Estimated by a model fitted to DFT

{"compound": "zirconium trialuminide (001) grown on vanadium dihydride (110)", "method": "estimated r²SCAN+rVV10", "W_sep [J m⁻²]": 2.67}
{"compound": "tantalum disulfide (0001) grown on ThNi₂ (101̄0)", "method": "estimated r²SCAN+rVV10", "W_sep [J m⁻²]": 2.64}